Estimates, from a fitted model

Columns: ML-estimated ion-clamped dielectric constant; ML-estimated volume per atom [Å³]; ML-estimated static permittivity; ML-estimated modulus of compression [GPa]
Al2B2CaO7 is 2.33 12.84 5.7 100
CeSe6Te2 is 12.1 27.9 25.8 29
Na0.9Ag0.1F is 1.75 13.05 5.7 49
BiSbSe2S is 18.0 26.5 113 40
Cr3Se6TlZn is 9.0 21.8 13.7 65
Mn7NbO12 is 6.2 10.54 19.3 170
AlO4V is 3.77 11.49 8.3 120
As4Sr4Zr is 8.2 29.6 14.8 44
BrCl2Na2Tl is 3.17 27.1 12.2 20
ReSiH3CS8 is 4.75 20.3 6.4 13
CuF3Rb is 2.64 14.40 7.0 49
ErNbO4 is 4.57 12.15 18.2 180
Cl13CsFe2HgZn2 is 3.37 26.6 6.6 18
As4CdGe2Zn (No. 82) is 13.0 23.7 14.6 68
SrCa3Br2Cl6 is 2.88 28.2 7.2 29